1. Li10Sn2Sb3As3 (space group P-3m1, #164): ML-r²SCAN density of states at the Fermi energy including spin-orbit interaction 0.119 per eV per atom
2. Th5Pt4Cd (space group P4/m): ML-r²SCAN density of states at the Fermi energy including spin-orbit interaction 0.78 per eV per atom
3. Sr2RhB3Si4 (space group P-4m2, #115): ML-r²SCAN density of states at the Fermi energy including spin-orbit interaction 0.271 per eV per atom
4. Ni7Sn2SiP2 (space group I4/mmm, #139): ML-r2SCAN+rVV10 density of states at the Fermi energy including spin-orbit interaction 0.316 per eV per atom
5. Ba2IrMn6 (space group Amm2, #38): ML-r²SCAN density of states at the Fermi energy including spin-orbit interaction 0.540 per eV per atom
6. W3Zn2GeSi3 (space group C2, #5): ML-r²SCAN density of states at the Fermi energy including spin-orbit interaction 0.288 per eV per atom
7. MnNi6Rh (space group P4/mmm, #123): ML-r²SCAN density of states at the Fermi energy including spin-orbit interaction 0.92 per eV per atom
8. BaLa5GeP7 (space group I4/mmm, #139): ML-r2SCAN+rVV10 density of states at the Fermi energy including spin-orbit interaction 0.139 per eV per atom